Values estimated by a neural network (not simulated directly)

LaSc2SbTe6 (P2_1/m)
functional: ML-r²SCAN+rVV10
estimated band gap: 0.69 eV

La2CoCu (Amm2)
functional: ML-r²SCAN
estimated band gap: 0.00 eV

EuNi6Cl18 (R-3)
functional: ML-r²SCAN+rVV10
estimated band gap: 0.00 eV

UMn5P3 (Pnma)
functional: ML-r²SCAN
estimated band gap: 0.00 eV